These calculated values have been blurred a little, so none is exact.

The electron barrier from the first layer into the second for the InAs/In0.625Ga0.375As0.75Sb0.25 heterojunction on a (001) InAs substrate, according to approximate HSE06 with spin–orbit coupling, is about 0.1 eV.
What does approximate HSE06 with spin–orbit coupling give for the electron barrier from the first layer into the second of the Al0.3125Ga0.6875As0.5625Sb0.4375/In0.6875Al0.3125As heterojunction on a (001) GaAs0.375Sb0.625 substrate? about -0.3 eV.
We consider the β-AlIn0.5Ga0.5O3/β-Al0.25Ga1.75O3 heterojunction on a (−201) β-Al0.25Ga1.75O3 substrate, for which the approximate dielectric-dependent hybrid with spin–orbit coupling electron barrier from the first layer into the second is 0.32 eV.
The approximate HSE06 with spin–orbit coupling electron barrier from the first layer into the second for the Cd0.5Mg0.5Se0.75Te0.25/ZnTe heterojunction on a (001) Hg0.5Mg0.5Se substrate is about 0.78 eV.
For a system consisting of the Si0.25Ge0.75/Si0.40625Ge0.59375 heterojunction on a (001) Si0.40625Ge0.59375 substrate, the approximate HSE06 with spin–orbit coupling electron barrier from the first layer into the second is -0.03 eV.
Q: What is the approximate HSE06 with spin–orbit coupling electron barrier from the first layer into the second for In0.625Ga0.375As0.9375P0.0625/In0.875Al0.125As0.375P0.625 on InP(001)? A: 0.23 eV.
Approximate HSE06 with spin–orbit coupling | the In0.5Ga0.5Sb/AlSb heterojunction on a (001) In0.5Ga0.5Sb substrate | electron barrier from the first layer into the second | 0.6 eV
